Surrogate-model predictions

- Cu(110)/NiSi3P4(100) stack: ML-estimated r2SCAN+rVV10 (remark: this method failed a lab check: work of separation) work of separation 2.24 J/m²
- YB4(100)/KYS2(0001) stack: ML-estimated r2SCAN+rVV10 (remark: this method failed a lab check: work of separation) work of separation 1.1 J/m²
- Pna21 ZnSiN2(010) on Pca21 ZrO2(100): ML-estimated r2SCAN+rVV10 work of separation 2.92 J/m²
- V3Sb(111)/TaO2(110) stack: ML-estimated r2SCAN+rVV10 work of separation 2.9 J/m²
- MoC(11-20)/Ca2SiO4(010) stack: ML-estimated r2SCAN+rVV10 (remark: this method failed a lab check: work of separation) work of separation 1.68 J/m²
- La2SiO5(100) (X1 oxyorthosilicate structure)/Ba(110) interface: ML-estimated r2SCAN+rVV10 (remark: this method failed a lab check: a work of adhesion's change between two substrates) work of separation 0.8 J/m²
- BaTiSi3O9(0001)/Nd2O2Se(0001) stack: ML-estimated r2SCAN+rVV10 work of separation 1.54 J/m²
- HoMg(100)/Ti3O(10-11) stack: ML-estimated r2SCAN+rVV10 work of separation 2.91 J/m²
- LaPd3(100)/Mo3Si(110) stack: ML-estimated r2SCAN+rVV10 work of separation 4.11 J/m²
- CeO2(110)/HgCdTe2(001) [zincblende (100)] stack: ML-estimated r2SCAN+rVV10 work of separation 0.38 J/m²
- Bi(0001)/CoSn2(110) stack: ML-estimated r2SCAN+rVV10 work of separation 0.81 J/m²
- RbH(110)/AlSb(100) stack: ML-estimated r2SCAN+rVV10 work of separation 1.19 J/m²
- BaZnOS(010)/Cu3TaTe4(100) stack: ML-estimated r2SCAN+rVV10 work of separation 0.49 J/m²
- SrSn2As2(0001)/PtGe2(110) stack: ML-estimated r2SCAN+rVV10 work of separation 0.66 J/m²
- ZnSnF6(01-12)/B6As(10-11) stack: ML-estimated r2SCAN+rVV10 work of separation 1.72 J/m²
- Ta5N6(10-10)/triclinic HfZrO4(001) [baddeleyite (001)] stack: ML-estimated r2SCAN+rVV10 (remark: this method failed a lab check: work of separation) work of separation 2.93 J/m²
- I-42d MgGeP2(110) on I41/amd HfSiO4(101): ML-estimated r2SCAN+rVV10 work of separation 1.21 J/m²
- ZnSnAs2(110)/TiO2(101) (P4_2/mnm) stack: ML-estimated r2SCAN+rVV10 work of separation 0.56 J/m²
- In2O3(01−12) (corundum structure)/Ag(001) interface: ML-estimated r2SCAN+rVV10 (remark: this method failed a lab check: a work of adhesion's change between two substrates) work of separation 1.29 J/m²
- Rb2Se(110)/Bi2O2Se(103) stack: ML-estimated r2SCAN+rVV10 work of separation 0.55 J/m²
- P-31c Ti3O(10-10) on P63/mmc Pt2B(0001): ML-estimated r2SCAN+rVV10 work of separation 4.3 J/m²
- Sn(101)/Zr3Te(101) stack: ML-estimated r2SCAN+rVV10 work of separation 2.16 J/m²
- Cu(100)/Pt2Si(101) stack: ML-estimated r2SCAN+rVV10 work of separation 2.92 J/m²
- TbTe(100)/InGaN2(110) [wurtzite (10-10)] stack: ML-estimated r2SCAN+rVV10 (remark: this method failed a lab check: work of separation) work of separation 1.44 J/m²
- TiS3(001)/YN(100) stack: ML-estimated r2SCAN+rVV10 work of separation 0.79 J/m²
- TeO2(110)/PbI2(0001) [4H polytype] stack: ML-estimated r2SCAN+rVV10 work of separation 0.2 J/m²
- Ag(001) on NaCl(110) (rock salt structure): ML-estimated r2SCAN+rVV10 (remark: this method failed a lab check: a work of adhesion's change between two substrates) work of separation 0.5 J/m²
- Pm-3m TiRe(111) on Fm-3m PrH2(111): ML-estimated r2SCAN+rVV10 work of separation 2.83 J/m²
- ZrB12(110)/K2S(110) stack: ML-estimated r2SCAN+rVV10 (remark: this method failed a lab check: work of separation) work of separation 1.61 J/m²
- TlBr(110)/HgCdTe2(112) [zincblende (110)] stack: ML-estimated r2SCAN+rVV10 work of separation 0.33 J/m²
- Bi2OS2(001)/Al5C3N(0001) stack: ML-estimated r2SCAN+rVV10 work of separation 0.53 J/m²
- Pd4Se(100)/LuRh2(110) stack: ML-estimated r2SCAN+rVV10 work of separation 3.97 J/m²